Estimated by a model fitted to DFT

1. GeO2 (P42/mnm), Pt on interstitial sites [+4], rutile: ML-r2SCAN kinetic barrier to long-range diffusion 2.01 eV